Predictions of a model fitted to DFT (not simulated directly)

an ML model of the study of a defect (r2SCAN+rVV10, against HSE06's band edges) predicts that Te-site As in ordered Mg₀.₅Zn₀.₅Te (P4̄m2) (remark: further charges may be stable) has a ΔH_f of the defect at E_F = E_VBM + E_g/2 in its most favorable growth limit of 0.45 eV.
ML-r²SCAN predicts that AGS (P4₂/mbc) (T/K = 300) has a lattice contribution to thermal conductivity in the isotopically pure limit of 1.04 W/m-K.
ML-HSE06 gives PrZnNO (P4/nmm) a high-frequency relative permittivity of 6.00.
ML-r²SCAN gives Y2NbCu7O16 (C2/c) a hole mass of 6.2 m0.